At the ML-r2SCAN level, TiRuCuZn [I4̄m2] shows an interband ε2 at 0.75 eV of 28.0.
According to ML-r2SCAN, Y7Pd2Ag2 [Pbam] has an interband ε2 at 0.75 eV of 41.8.
According to ML-r2SCAN, Sr₂Ni₃GaGe₄ [P4̄m2] has an interband ε2 at 0.75 eV of 37.3.
At the ML-r2SCAN level, ZnIn3 [Cmcm] shows an interband ε2 at 0.75 eV of 111.
According to ML-r2SCAN, ScCuZn [P6̄2m] has an interband ε2 at 0.75 eV of 43.7.
At the ML-r2SCAN level, RuAl₆Ge₂ [P6̄2m] shows an interband ε2 at 0.75 eV of 24.0.
At the ML-r2SCAN level, Ta₄Si₃ [P6/mmm] shows an interband ε2 at 0.75 eV of 51.
At the ML-r2SCAN level, NaLaZnGa [F-43m] shows an interband ε2 at 0.75 eV of 20.9.
At the ML-r2SCAN level, CaAgCu [Cmcm] shows an interband ε2 at 0.75 eV of 43.0.
At the ML-r2SCAN level, AlSn₄ [Im3̄m] shows an interband ε2 at 0.75 eV of 89.
According to ML-r2SCAN, Hf6CuSnPd2 [Cmcm] has an interband ε2 at 0.75 eV of 48.5.
According to ML-r2SCAN, CaLa₄Al₄Ru₇ [F4̄3m] has an interband ε2 at 0.75 eV of 54.